Neither calculated nor measured, every value below is a machine-learned model's estimate of what the named method would find. Some random noise has been added.

If estimated DFT-r2SCAN is used for Sb on the Si sublattice at the interface that Si(111) forms with TiGe2 (remark: an idealized interface), the resulting dopant segregation energy (best interface site relative to the semiconductor interior, negative if the interface is preferred) is -0.61 eV.
The estimated DFT-r2SCAN result for the best-site segregation energy (interface minus semiconductor interior) of one vanadium atom in an interstitial position where HfGe (FeB type) meets Si(110) (remark: an idealized interface) is about -2.5 eV.
Turning to interstitial O at the interface of YPb2 on Si(001) (remark: an idealized interface), the estimated DFT-r2SCAN energy of segregation (dopant at the optimal interface site minus dopant in the semiconductor) amounts to about -1.10 eV.
With estimated DFT-r2SCAN, the interface segregation energy for the Ni_i defect at the interface that Si(111) forms with Ti2Ga3 (remark: an idealized interface) is about -1.66 eV.
Estimated best-site segregation energy for the H interstitial at the boundary between Si(001) and a film of Zn (hcp) (remark: an idealized interface) (estimated DFT-r2SCAN): -0.7 eV.
The segregation energy per atom (most stable interface position minus a position inside the semiconductor) that estimated DFT-r2SCAN assigns to As substituting for Si at the interface of BaSi6 on Si(001) (remark: an idealized interface) is -1.1 eV.
If estimated DFT-r2SCAN is used for the IrO2/Si(110) interface with one S atom in place of a host Si atom (remark: an idealized interface), the resulting segregation energy is -4.47 eV.
Estimated interface segregation energy (lowest-energy interface site minus semiconductor bulk site) for the Mo interstitial at an interface site in the LaGe (relaxed from COD 7222537)/SiGe(110) stack (remark: an idealized interface) (estimated DFT-r2SCAN): -1.35 eV.
With exchange and correlation described by estimated DFT-r2SCAN, the interfacial segregation energy (energy at the preferred interface site, taking the semiconductor interior as zero) for Zn occupying one Si site at the SiGe(001) face beneath a layer of TiGe2 (remark: an idealized interface) is -0.7 eV.
We consider the F_i defect sitting between the Zn film and the Si(001) surface (remark: an idealized interface), for which the estimated DFT-r2SCAN best-site segregation energy is about -1.4 eV.
The predicted segregation energy (negative when the best interface site is more stable than a site inside the semiconductor) for an extra Ni atom between lattice sites at the buried interface of a-Y2Zr2O7-covered Si3Ge(001) (remark: an idealized interface; a learned potential made the glass), using estimated DFT-r2SCAN, is about 0.31 eV.
For the TiGe2/Si(111) interface with Sn occupying one Si site (remark: an idealized interface), we find the estimated DFT-r2SCAN interface segregation energy to be about -0.3 eV.
